Estimates, from a fitted model

Columns: ML-estimated lattice part of the thermal conductivity [W/(m K)]; ML-estimated modulus of compression [GPa]
C2/c Na6Sn2O7 | 3.81 63
GeCe3SbTe7 | 0.69 43.1
BiTe3As | 0.78 39.3
Im-3 Ba0.89Fe0.8Sn3.2Sb12.02 | 0.86 52
SmNiSb | 4.01 89
TmCoSb | 3.76 106
Sr15Ti3Al6Sb19 | 0.89 38.9
Cd0.4Hg0.6S | 1.19 54
PtBiSeO | 2.03 103
La0.89Fe2.8Co1.2Sb12.02 | 1.52 90
LaMo6S8 | 3.50 93
Co5Ga2Sb6 (No. 62) | 2.98 115
Dy0.5Tb0.5BiPt | 2.21 108